At the ML-r²SCAN+rVV10 level, double-layer NbNi<sub>2</sub>Te<sub>3</sub> (remark: this method failed a lab check) shows an ideal work of separation of 0.357 J m⁻².
According to ML-r²SCAN+rVV10, double-layer Ga<sub>3</sub>S<sub>2</sub> (remark: this method failed a lab check) has an ideal work of separation of 0.317 J m⁻².
At the ML-r²SCAN+rVV10 level, double-layer LaHCl (remark: this method failed a lab check) shows an ideal work of separation of 0.253 J m⁻².
According to ML-r²SCAN+rVV10, double-layer TaIrSe<sub>4</sub> (remark: this method failed a lab check) has an ideal work of separation of 0.340 J m⁻².